Estimated by a model fitted to DFT

Q: What does estimated r2SCAN+rVV10 give for the Ir(111)–Si-terminated 312 MAX-structured Ti₃SiC₂(0001) interface (remark: this method has passed no lab check, and failed one on pairs that react)?
A: The separation work is 4.93 J m-2.

Q: What does estimated r2SCAN+rVV10 give for the Zn(0001)–B-terminated aluminium diboride-structured AlB₂(0001) interface (remark: this method has passed no lab check, and failed one on pairs that react)?
A: The separation work is 1.52 J m-2.

Task: estimate the estimated r2SCAN+rVV10 result for P4/mmm Sr₂Nb₅O₉(001) with a Pm-3m FeCo(110) overlayer.
Answer: ideal work of separation (W_sep) 2.13 J m-2

Q: What does estimated r2SCAN+rVV10 give for Cmce LaOS(201) with a Fm-3m CaS(100) overlayer?
A: The ideal work of separation (W_sep) is 0.78 J m-2.

Q: What does estimated r2SCAN+rVV10 give for Cc Cu₂SiS₃(010) with a Cmcm TiSi₂(010) overlayer (remark: this method failed a lab check: work of separation)?
A: The ideal work of separation (W_sep) is 1.99 J m-2.

Task: estimate the estimated r2SCAN+rVV10 result for F-43m NbRuSb(110) with a F-43m BeSe(110) overlayer.
Answer: ideal work of separation (W_sep) 1.02 J m-2

Task: estimate the estimated r2SCAN+rVV10 result for Fm-3m LaTe(100) on P-6m2 GaSe(0001) (remark: this method failed a lab check: work of separation).
Answer: ideal work of separation (W_sep) 0.46 J m-2

Task: estimate the estimated r2SCAN+rVV10 result for P-3m1 Ho₂O₂Se(0001) with a P2₁/c LaVO₄(001) overlayer.
Answer: ideal work of separation (W_sep) 1.06 J m-2